Compound  Functional  Interfacial energy per unit area (γ_int) [J m⁻²]
boron arsenide (110)/Pt3Pb interface  ML-r2SCAN  0.22